# A fitted model's guesses for possibly hypothetical materials (not simulated directly)

Calculations on In4Bi6O15 (R3) with ML-r2SCAN yield a conduction-band density-of-states effective mass of 4 m_e.
With ML-r2SCAN, we obtain for Li2VPN4 (I-4) a conduction-band density-of-states effective mass of 2.1 m_e.